Surrogate-model predictions

| crystal | theory | remark | work of separation [J/m²] |
|---|---|---|---|
| γ-Sr2GeSe4 (100) with a fcc Au (110) overlayer | ML-estimated r²SCAN+rVV10 | this method failed a lab check: work of separation | 0.88 |
| tetragonal Co2B (101) with a fcc Cu (100) overlayer | ML-estimated r²SCAN+rVV10 | - | 3.73 |
| rhombohedral PdCoO2 (0001) with a C15 ScNi2 (110) overlayer | ML-estimated r²SCAN+rVV10 | - | 5.13 |
| P6/mmm NdGa2(10-12) on Cmcm SnSe(010) | ML-estimated r²SCAN+rVV10 | this method failed a lab check: work of separation | 1.35 |
| bcc Nb (100) with a rhombohedral Bi3Se4 (0001) overlayer | ML-estimated r²SCAN+rVV10 | - | 3.38 |
| P-4m2 InGaAs2(100) [zincblende (110)] on I41/a BaMoO4(001) | ML-estimated r²SCAN+rVV10 | - | 0.49 |
| cubic LaAlO3 (110) with a tetragonal Cu2ZnGeSe4 (001) overlayer | ML-estimated r²SCAN+rVV10 | - | 0.72 |
| cubic BeS (110) with a perovskite GdScO3 (001) overlayer | ML-estimated r²SCAN+rVV10 | - | 1.45 |
| monoclinic HfS3 (001) with a trigonal Zr5Te6 (11-20) overlayer | ML-estimated r²SCAN+rVV10 | this method failed a lab check: work of separation | 1.13 |
| orthorhombic Ag3PS4 (100) with a cubic Cs2PtCl6 (111) overlayer | ML-estimated r²SCAN+rVV10 | - | 0.28 |
| B2 YAg (100) with an orthorhombic Co2Si (100) overlayer | ML-estimated r²SCAN+rVV10 | - | 4.37 |
| cubic SrTl (111) with a C15 ScNi2 (100) overlayer | ML-estimated r²SCAN+rVV10 | - | 2.04 |
| cubic GeTe (111) with an orthorhombic Pt3Ge2 (001) overlayer | ML-estimated r²SCAN+rVV10 | this method failed a lab check: work of separation | 1.04 |
| tetragonal Ba2Nb5O9 (001) with a TiSi2 (001) [Fddd] overlayer | ML-estimated r²SCAN+rVV10 | - | 1.82 |
| P63/mmc Hf(10-10) on R3m Sb2TeSe2(0001) | ML-estimated r²SCAN+rVV10 | this method failed a lab check: work of separation | 2.41 |
| C15 PrMg2 (111) with a cubic HoTl (110) overlayer | ML-estimated r²SCAN+rVV10 | - | 1.92 |